Machine-learning estimates, not calculations

1. InP, Sc_{In}-v_{P} pair: ML-HSE (remark: shallow levels aren't counted) transition level ε(1+/1-) measured from the VBM 1.11 eV
2. ordered ferroelectric HfZrO₄, migration of the S interstitial, charge state 0: ML-r²SCAN migration barrier 0.87 eV
3. monoclinic HfO₂ (P2₁/c), Ba_{Hf}-Be_{Hf} pair: ML-estimated HSE (remark: shallow levels aren't counted) transition level ε(0/2-) measured from the VBM 1.44 eV
4. 2H-WSe2 (P63/mmc), Ge on W's site next to La on W's site: ML-HSE association energy (positive if bound) for (Ge_{W}–La_{W})′ formed from Ge_{W}× + La_{W}′ 0.6 eV
5. bixbyite Sc₂O₃, migration of the Mn interstitial, charge state +4: ML-estimated HSE migration barrier 1.88 eV
6. zinc blende SiGe, O_{Ge}-Fᵢ pair, long-range-ordered alloy: estimated HSE (remark: shallow levels aren't counted) transition level ε(0/1-) measured down from the CBM 0.21 eV
7. ZnO, N–vacancy pair moving on the O sublattice, charge state -1: ML-estimated HSE migration barrier 2.83 eV
8. GaAs, Sn_{Ga}-Asᵢ pair: ML-estimated HSE association energy (positive if bound) for (Sn_{Ga}–Asᵢ)•• formed from Sn_{Ga}• + Asᵢ• -0.35 eV